Surrogate-model predictions

crystal  method  remark  work of separation [J/m²]
cubic ZnS(110)/rhombohedral YOF(0001) interface  estimated r2SCAN+rVV10  -  0.29
cubic Rb2PtCl6(100)/monoclinic BiVO4(010) interface  estimated r2SCAN+rVV10  -  0.24
hexagonal Ru(10-10)/orthorhombic SrZrO3(101) interface  estimated r2SCAN+rVV10  this method failed a lab check: work of separation  2.06
fcc Ag(100)/orthorhombic PtGe(101) interface  estimated r2SCAN+rVV10  -  2.14